Estimates, from a fitted model

# ML-estimated microhardness [HV]
C₃HfTiW = 2700
Lu₇Mn₂S₂ = 490
Fe₀.₉₇Ni₀.₀₃ = 250
BaSiCo = 440
Cr₃N₂ = 1600
AlGaIr = 719
MnSbSe = 200
In₂SiV₅ = 668
Re3Ge6.52Ga0.48 (space group Cmcm) = 800
Co₂PbZr = 664
Sc₀.₁Hf₀.₉Mo₂ = 690
B₄ErTi = 2000
Ti0.82Ta0.1Al0.756Au0.324 = 800
YSiPd (space group Pnma) = 679
Ti0.9996Hf0.0204S2 (space group P-3m1) = 170
LaSn₂.₄₁Pb₀.₅₉ = 130
Zr0.95Ru0.05O2 = 1200
CrPS = 695
Ga₂MgTi = 300
B₄Cr₂Pr₃Si₉ = 1100
SnZn₂ (space group P6₃/mmc, No. 194) = 220
AgEuGdS₃ = 190
ErB4Mo = 2300
Al₃SiTb₁₀ = 310
AlC₂V₃ = 797
Mo₀.₀₂Ta₀.₉₈C₀.₉₃ (space group Fm-3m, No. 225) = 1900
Sr2C3 (space group I-43d) = 410
Ru₀.₈₉Co₀.₀₈Ir₀.₀₃As₁.₉₅Mg₀.₀₅ = 1000
Ti₀.₂₁Hf₀.₇₉C = 3000
Ta₀.₉₆Re₀.₀₄ = 240
BHf₂O = 1700
OPb₂Zr₄ = 506